Estimated by a model fitted to DFT

| formula | symmetry | system | theory | remark | result |
|---|---|---|---|---|---|
| tetragonal SrTiO3 | - | copper atom occupying a titanium lattice site adjacent to a tantalum atom occupying a titanium lattice site | ML-HSE06 hybrid DFT | - | binding energy of the complex (> 0 is attractive) for Cu_{Ti}⁰ + Ta_{Ti}⁺ -> (Cu_{Ti}–Ta_{Ti})⁺ 0.05 eV |
| alpha-quartz SiO2 | P3221 | sodium atom occupying a silicon lattice site adjacent to a rhenium atom occupying a silicon lattice site | ML-HSE06 hybrid DFT | - | binding energy of the complex (> 0 is attractive) for neutral defects 5.53 eV |
| tetragonal SnO | - | interstitial tungsten (W_{i}) diffusion, charge state 0 | estimated r2SCAN meta-GGA | - | migration barrier 1.27 eV |
| monoclinic ZrO2 | - | interstitial tungsten (W_{i}) diffusion, charge state +3 | ML-estimated r2SCAN meta-GGA | - | migration barrier 2.74 eV |
| baddeleyite-type HfO2 | - | aluminum atom occupying a hafnium lattice site adjacent to an oxygen interstitial | estimated HSE06 hybrid DFT | - | binding energy of the complex (> 0 is attractive) for neutral defects 1.27 eV |
| 4H-SiC | P63mc | Cl on Si's site next to a vacancy of Si | ML-estimated HSE06 hybrid DFT | - | binding energy of the complex (> 0 is attractive) for neutral defects 3.28 eV |
| rutile SnO2 | - | interstitial germanium (Ge_{i}) diffusion, charge state +4 | ML-estimated r2SCAN meta-GGA | - | migration barrier 0.53 eV |
| zircon (ZrSiO4) | - | cadmium atom occupying a silicon lattice site adjacent to a magnesium atom occupying a silicon lattice site | surrogate HSE06 hybrid DFT | - | binding energy of the complex (> 0 is attractive) for Fermi energy at mid-gap -1.32 eV |
| wurtzite AlN | P63mc | magnesium atom occupying an aluminum lattice site adjacent to a strontium atom occupying an aluminum lattice site | ML-estimated HSE06 hybrid DFT | shallow levels aren't counted | ε(-/2-) − E_v 2.03 eV |
| alpha-quartz GeO2 | P3121 | Zr on Ge's site next to a vacancy of O | estimated HSE06 hybrid DFT | - | binding energy of the complex (> 0 is attractive) for Fermi energy at the conduction band edge -0.45 eV |
| α-GaN | - | beryllium atom occupying a gallium lattice site adjacent to interstitial hydrogen | surrogate HSE06 hybrid DFT | - | binding energy of the complex (> 0 is attractive) for neutral defects 4.43 eV |
| zinc-blende InP | - | gallium atom occupying a phosphorus lattice site adjacent to a phosphorus monovacancy | ML-HSE06 hybrid DFT | shallow levels aren't counted | ε(2+/+) − E_v 0.33 eV |
| zinc-blende GaAs | - | lanthanum atom occupying a gallium lattice site adjacent to an arsenic interstitial | ML-predicted HSE06 hybrid DFT | - | binding energy of the complex (> 0 is attractive) for La_{Ga}⁰ + As_{i}⁻ -> (La_{Ga}–As_{i})⁻ 0.29 eV |
| zinc-blende ZnSe | - | vacancy-assisted diffusion of substitutional iron on zinc sites, charge state -1 | surrogate r2SCAN meta-GGA | - | migration barrier 1.34 eV |
| HfZrO4 | Pc | scandium atom occupying a hafnium lattice site adjacent to interstitial iron, modeled as an ordered alloy | ML-predicted HSE06 hybrid DFT | shallow levels aren't counted | E_c − ε(2+/+) 3.47 eV |
| β-Ga2O3 | C2/m | scandium atom occupying a gallium lattice site adjacent to an yttrium atom occupying a gallium lattice site | surrogate HSE06 hybrid DFT | - | binding energy of the complex (> 0 is attractive) for Fermi energy at mid-gap 0.05 eV |
| InGaZnO4 | P2/m | Re on Ga's site next to Sr on Zn's site, an ordered alloy | surrogate HSE06 hybrid DFT | - | binding energy of the complex (> 0 is attractive) for Fermi energy at mid-gap 0.07 eV |
| alpha-Al2O3 | R-3c | beryllium atom occupying an aluminum lattice site adjacent to a magnesium atom occupying an aluminum lattice site | ML-predicted HSE06 hybrid DFT | - | binding energy of the complex (> 0 is attractive) for Fermi energy at the valence band edge 0.22 eV |
| hexagonal La2O3 | P-3m1 | Ag on La's site next to Sc on La's site | ML-estimated HSE06 hybrid DFT | - | binding energy of the complex (> 0 is attractive) for Fermi energy at the conduction band edge 0.03 eV |
| β-Si3N4 | - | antimony atom occupying a silicon lattice site adjacent to interstitial hydrogen | ML-predicted HSE06 hybrid DFT | shallow levels aren't counted | ε(2+/0) − E_v 2.01 eV |
| bixbyite Y2O3 | - | interstitial boron (B_{i}) diffusion, charge state +3 | ML-r2SCAN meta-GGA | - | migration barrier 2.04 eV |
| bulk 2H-WSe2 | - | interstitial platinum (Pt_{i}) diffusion, charge state 0 | ML-estimated r2SCAN meta-GGA | - | migration barrier 1.31 eV |
| bcc Nb | - | interstitial fluorine (F_{i}) diffusion | surrogate r2SCAN meta-GGA | - | migration barrier 0.77 eV |
| c-Si | - | substitutional boron impurity adjacent to interstitial vanadium | ML-HSE06 hybrid DFT | - | binding energy of the complex (> 0 is attractive) for B_{Si}⁻ + vanadium_{i}⁺ -> (B_{Si}–vanadium_{i})⁰ 0.56 eV |
| rhombohedral LaAlO3 | R-3c | Be on La's site next to a vacancy of Al | surrogate HSE06 hybrid DFT | shallow levels aren't counted | ε(2+/+) − E_v 0.43 eV |
| bixbyite In2O3 | Ia-3 | fluorine atom occupying an oxygen lattice site adjacent to an indium interstitial | surrogate HSE06 hybrid DFT | - | binding energy of the complex (> 0 is attractive) for F_{O}⁺ + In_{i}⁺ + e⁻ -> (F_{O}–In_{i})⁺ -0.07 eV |
| diamond-cubic Ge | - | substitutional carbon impurity adjacent to a substitutional tellurium impurity | surrogate HSE06 hybrid DFT | - | binding energy of the complex (> 0 is attractive) for C_{Ge}⁰ + Te_{Ge}²⁺ + e⁻ -> (C_{Ge}–Te_{Ge})⁺ 0.17 eV |
| rutile TiO2 | P42/mnm | silicon atom occupying a titanium lattice site adjacent to a titanium interstitial | estimated HSE06 hybrid DFT | shallow levels aren't counted | E_c − ε(4+/3+) 0.69 eV |
| wurtzite ZnO | - | silver atom occupying a zinc lattice site adjacent to a boron atom occupying a zinc lattice site | ML-predicted HSE06 hybrid DFT | - | binding energy of the complex (> 0 is attractive) for Ag_{Zn}⁰ + B_{Zn}⁺ -> (Ag_{Zn}–B_{Zn})⁺ 0.49 eV |
| InGaAs2 | P-4m2 | He migration by the interstitial mechanism, ordered zinc-blende, charge +2 | ML-r2SCAN meta-GGA | - | migration barrier 0.68 eV |
| h-BN | P63/mmc | iron atom occupying a boron lattice site adjacent to a boron monovacancy | ML-predicted HSE06 hybrid DFT | - | binding energy of the complex (> 0 is attractive) for neutral defects 2.75 eV |
| C | Fd-3m | As on C's site next to interstitial Na | ML-predicted HSE06 hybrid DFT | - | binding energy of the complex (> 0 is attractive) for As_{C}⁰ + Na_{i}⁺ + e⁻ -> (As_{C}–Na_{i})⁰ 1.62 eV |